Rough figures, taken from calculations and perturbed at random.

Turning to δ-Ni₂Si(001)/rhombohedral AlF₃(01-12) (remark: this method failed a lab check: a barrier's change between two metals on one substrate), the approximate r2SCAN+rVV10 with HSE06 band edges electron barrier amounts to 3.1 eV.
Approximate r2SCAN+rVV10 with HSE06 band edges predicts the electron barrier for P63/mmc Zn(10-10) on R-3 ZnPdF6(01-12) (remark: this method failed a lab check: a barrier's change between two metals on one substrate) to be 0.98 eV.
Note that the approximate r2SCAN with HSE06 band edges electron barrier for AuSn on Si(110) (remark: this method failed its lab check) is about 0.99 eV.
Approximate r2SCAN with HSE06 band edges puts the electron barrier for AlN(000-1) covered by Mg₂La (remark: this method failed its lab check) at 1.83 eV.
Question: For an a-Zr₀.₈Hf₀.₂O₂ gate dielectric on 4H-SiC (remark: a learned potential made the glass; this method failed a lab check: barrier for electrons), what is the electron barrier in approximate r2SCAN with hybrid band edges? Answer: -0.10 eV.
In the case of TaPd2 on c-BN(110) (remark: this method failed its lab check), the electron barrier from approximate r2SCAN with HSE06 band edges is 2.9 eV.
The approximate r2SCAN with HSE06 band edges number for the electron barrier of ZnS(001) covered by TiSi (remark: this method failed a lab check: a barrier's change between two contacts on one III–V crystal; this method failed a lab check: a barrier's change between two nitrides or other such compounds on Si or Ge) is 1.33 eV.
The approximate r2SCAN+rVV10 with HSE06 band edges result for the electron barrier of cubic ZrB₁₂(110)/cubic InAs(110) (remark: this method failed a lab check: a barrier's change between two metals on one substrate) is -0.13 eV.
Next is Mo2B on Si(001) (remark: this method failed its lab check), where approximate r2SCAN with HSE06 band edges puts the electron barrier at about 0.43 eV.
The electron barrier that approximate r2SCAN with HSE06 band edges assigns to Co2Si on AlGaAs2(001) (remark: this method failed a lab check: a barrier's change between two contacts on one III–V crystal; this method failed a lab check: a barrier's change between two nitrides or other such compounds on Si or Ge) is 1.4 eV.
System: 6H-SiC(0001) covered by WRh₃ (remark: this method failed its lab check); functional: approximate r2SCAN with HSE06 band edges; electron barrier: about 1.5 eV.
The approximate r2SCAN+rVV10 with HSE06 band edges value of the electron barrier for CsCl-type TbZn(100)/orthorhombic Sr₃Sn₂O₇(100) (remark: this method failed a lab check: a barrier's change between two metals on one substrate; 4f levels left out) is -0.18 eV.
The value we adopt for the approximate r2SCAN+rVV10 with HSE06 band edges electron barrier of 1T'-MoTe₂(001)/monoclinic Ga₂S₃(010) (remark: this method failed a lab check: a barrier's change between two metals on one substrate) is about 2.1 eV.
We report the approximate r2SCAN+rVV10 with HSE06 band edges electron barrier for monolayer h-BN on Rh(111) as about 3.03 eV.
The electron barrier that approximate r2SCAN+rVV10 with HSE06 band edges assigns to Ag(111) on PbF₂(111) is about 2.46 eV.
System: rock-salt InTe(110)/monoclinic Cu₂GeSe₃(010) (remark: this method failed a lab check: a barrier's change between two metals on one substrate); functional: approximate r2SCAN+rVV10 with HSE06 band edges; electron barrier: 0.35 eV.
